Estimates, from a fitted model

# ML-estimated band gap [eV]; ML-estimated melting point [kelvin]; ML-estimated atomic volume [Å³]
Sr0.24Ca3.76Cl6O: 6.79, 1102, 22.6
CuAgZnSnSe4: 1.00, 1076, 24.4
NaEuSiS4: 1.88, 1159, 23.1
Sn4Se3O: 0.90, 972, 25.2
YYbO3: 4.48, 2654, 13.86
Na2Cd3(B4O7)4: 4.77, 1202, 10.62
Y2ZrS4O: 2.09, 1802, 18.70
CsAgPbSe3: 0.99, 840, 31.5
Dy0.12Y0.88VO4: 3.71, 2040, 13.36
MgMo2.85Ta0.15S4: 1.01, 1625, 17.50
SbCl2.18F0.82: 4.25, 384, 26.2
Ca2NiOsN6: 1.06, 1300, 12.52
NYbF3: 4.19, 1074, 12.95
Ba2NdTaO6: 4.36, 2655, 15.78
Tl2S3: 1.67, 663, 25.8
CuMoAs2O7: 1.95, 876, 13.72
KBaAsO4: 5.43, 1516, 16.54
Na3Sn5As3Se14: 1.73, 771, 27.4
CsNdSe2: 2.95, 1668, 34.0
CsKLi2ZnTe3: 2.62, 1057, 31.6
Ba0.5Sr1.5B6H4O13: 6.13, 960, 9.89
CdP0.9V0.1Se3: 1.85, 1011, 25.2
Hg(NH3)2Cl2: 3.95, 509, 12.53
CsMo4PSe15: 1.27, 872, 27.5